Q: What does ML-r2SCAN+rVV10 give for CuZn(110) on Pd-ended PdCoO2(0001) (delafossite structure) (remark: this method failed a lab check)?
A: The work of interfacial separation per unit area is 4.42 J/m^2.

Task: estimate the ML-r2SCAN+rVV10 result for Pd(111) deposited on Ti-terminated 211 MAX-structured Ti2SnC(0001) (remark: this method failed a lab check).
Answer: work of interfacial separation per unit area 5.64 J/m^2

Task: estimate the ML-r2SCAN+rVV10 result for Ca(001) deposited on rock salt-structured KCl(110) (remark: this method failed a lab check).
Answer: work of interfacial separation per unit area 0.33 J/m^2

Task: estimate the ML-r2SCAN+rVV10 result for Zn(0001) on V-ended VB2(0001) (aluminium diboride structure) (remark: this method failed a lab check).
Answer: work of interfacial separation per unit area 3.56 J/m^2

Task: estimate the ML-r2SCAN+rVV10 result for Os(0001) deposited on Hf-terminated orthorhombic perovskite-structured SrHfO3(010) (remark: this method failed a lab check).
Answer: work of interfacial separation per unit area 1.61 J/m^2

Q: What does ML-r2SCAN+rVV10 give for Tl(0001) deposited on rhombohedral oxyfluoride-structured YOF(0001) (remark: this method failed a lab check)?
A: The work of interfacial separation per unit area is 0.32 J/m^2.

Task: estimate the ML-r2SCAN+rVV10 result for Pd(001) on Y2SiO5(−111) (X2 oxyorthosilicate structure) (remark: this method failed a lab check).
Answer: work of interfacial separation per unit area 1.26 J/m^2

Q: What does ML-r2SCAN+rVV10 give for Pb(001) deposited on TiAl-terminated antiperovskite-structured Ti3AlC(001) (remark: this method failed a lab check)?
A: The work of interfacial separation per unit area is 1.55 J/m^2.

Task: estimate the ML-r2SCAN+rVV10 result for Pt(001) deposited on Ca-terminated orthorhombic perovskite-structured CaTiO3(010) (remark: this method failed a lab check).
Answer: work of interfacial separation per unit area 1.33 J/m^2

Task: estimate the ML-r2SCAN+rVV10 result for Os(0001) deposited on molybdenum disilicide-structured MoSi2(101) (remark: this method failed a lab check).
Answer: work of interfacial separation per unit area 4.65 J/m^2

Q: What does ML-r2SCAN+rVV10 give for CuAu(101) deposited on Ga2O3(010) (β-gallia type) (remark: this method failed a lab check)?
A: The work of interfacial separation per unit area is 1.45 J/m^2.

Task: estimate the ML-r2SCAN+rVV10 result for Ni(111) deposited on bixbyite-structured Y2O3(110) (remark: this method failed a lab check).
Answer: work of interfacial separation per unit area 1.50 J/m^2